Au(111) on an Al-ended Nb2AlC(0001) substrate
functional: ML-r²SCAN+rVV10
remark: this method failed a lab check
work of separation (WoS): 3.3 J/m²

a-Te41As26Ge15Ga10Si8
functional: ML-DFT-HSE06
remark: a learned potential made the glass
estimated electronic gap not counting tail states: 1.5 eV

(10-14) trigonal CoPd2Be3 surface (P-3m1, #164)
functional: ML-DFT-r2SCAN
surface energy: 2.4 J/m²

(102) orthorhombic Mn3IrAl surface (P212121, #19)
functional: ML-DFT-r2SCAN
E_vac − E_F: 4.1 eV

(001) orthorhombic Sr2HgTe3 surface (Pnma, #62)
functional: ML-DFT-r2SCAN
surface energy: 0.3 J/m²

Zn0.0625Cd0.9375Te/Zn0.375Cd0.3125Mg0.3125Te on Zn0.375Cd0.625Te(001)
functional: ML-HSE06 with spin–orbit coupling
remark: this method failed a lab check
ΔE_c (Zn0.375Cd0.3125Mg0.3125Te relative to Zn0.0625Cd0.9375Te): 0.4 eV

orthorhombic LaZn4 (Pmn21, #31)
functional: ML-r²SCAN+rVV10
estimated bandgap energy: 0.0 eV

monoclinic Rb3Ca2PaS6 (C2/m, #12)
functional: ML-DFT-HSE06
ion-clamped dielectric constant: 4.1

tetragonal Zn2VO(PO4)2 (I4cm, #108)
functional: ML-DFT-HSE06
ion-clamped dielectric constant: 2.7

Na0.5K0.5TaO3/YInO3 (substrate: LaScO3(001))
functional: an ML model of a dielectric-dependent hybrid with spin–orbit coupling
remark: this method failed a lab check
ΔE_c (YInO3 relative to K0.5Na0.5TaO3): 1.1 eV

Rh(111) on an Y2SiO5(001) substrate
functional: ML-r²SCAN+rVV10 with HSE06 band edges
barrier height Φ_Bn: 3.7 eV

Rh(100)/single-layer MoTe2 junction
functional: ML-r²SCAN+rVV10 with HSE06 band edges
remark: this method failed a lab check
barrier height Φ_Bn: 0.8 eV

bilayer WSnTe4
functional: ML-r²SCAN+rVV10
remark: this method failed a lab check
interlayer separation energy: 0.33 J/m²

β-AlGa0.75In0.25O3/β-Al0.5In0.25Ga1.25O3 (substrate: β-AlGaO3(001))
functional: an ML model of a dielectric-dependent hybrid with spin–orbit coupling
remark: this method failed a lab check
ΔE_c (β-Al0.5In0.25Ga1.25O3 relative to β-AlIn0.25Ga0.75O3): -0.4 eV

MgZn2Sb2As4 (C2/m)
functional: ML-r²SCAN+rVV10
shear modulus G: 24 GPa

triclinic ZnBeAlSi2N5 (P1, #1)
functional: ML-DFT-r2SCAN
static dielectric constant ε_0: 9